Machine-learning estimates for materials that may not exist (not first-principles results).

ML-r²SCAN with HSE06 band edges predicts that Ta2C on CdSe(000-1) (remark: this method failed a lab check) has a Schottky barrier to the conduction band of 0.04 eV. ML-r²SCAN with HSE06 band edges predicts that ErAs on ZnO(0001) (remark: this method failed a lab check; 4f levels left out) has a Schottky barrier to the conduction band of -0.68 eV. ML-r²SCAN with HSE06 band edges predicts that Ti₃Sb/SiGe(110) (remark: this method failed a lab check) has a Schottky barrier to the conduction band of 0.54 eV. ML-r²SCAN with HSE06 band edges predicts that PdBi₂/H-terminated diamond(100) (remark: this method failed a lab check) has a Schottky barrier to the conduction band of 4.91 eV. ML-r²SCAN with HSE06 band edges gives Pt₃In/ZnO(0001) (remark: this method failed a lab check) a Schottky barrier to the conduction band of 0.48 eV. ML-r²SCAN with HSE06 band edges gives YGa₂/InAlAs₂(001) (remark: this method failed a lab check) a Schottky barrier to the conduction band of 0.31 eV. ML-r²SCAN with HSE06 band edges predicts that Pt₃Sn/O-terminated diamond(100) (remark: this method failed a lab check) has a Schottky barrier to the conduction band of 2.37 eV. ML-r²SCAN with HSE06 band edges predicts that PtAl₂/ZnO(101̄0) (remark: this method failed a lab check) has a Schottky barrier to the conduction band of -0.25 eV. ML-r²SCAN with HSE06 band edges gives V₃Pt/InAlAs₂(001) (remark: this method failed a lab check) a Schottky barrier to the conduction band of 0.65 eV. ML-r²SCAN with HSE06 band edges gives MoNi₃/GaP(100) (remark: this method failed a lab check) a Schottky barrier to the conduction band of 1.27 eV. ML-r²SCAN with HSE06 band edges gives Pt₂Ge/InGaAs₂(001) (remark: this method failed a lab check) a Schottky barrier to the conduction band of 0.06 eV. ML-r²SCAN with HSE06 band edges predicts that NiSb₂/3C-SiC(100) (remark: this method failed a lab check) has a Schottky barrier to the conduction band of 0.63 eV. ML-r²SCAN with HSE06 band edges gives VSi2 on diamond(111) (remark: this method failed a lab check) a Schottky barrier to the conduction band of 4.13 eV. ML-r²SCAN with HSE06 band edges predicts that ErZn₁₂/Ga₂AsP(001) (remark: this method failed a lab check; 4f levels left out) has a Schottky barrier to the conduction band of 0.89 eV. ML-r²SCAN with HSE06 band edges predicts that TiSb₂/GaSb(110) (remark: this method failed a lab check) has a Schottky barrier to the conduction band of 0.38 eV. ML-r²SCAN with HSE06 band edges gives La₂Sb/BP(110) (remark: this method failed a lab check) a Schottky barrier to the conduction band of 1.33 eV.